# ML estimates for materials that may not exist (not calculations)

Calculations on an amorphous SiO2/HfO2 gate stack with 50% V–50% Ta oxide dipole layer with ML-r2SCAN (remark: a learned potential made the glass; this method failed a lab check; the HfO2 is largely crystalline) yield a Vth shift of -0.29 V.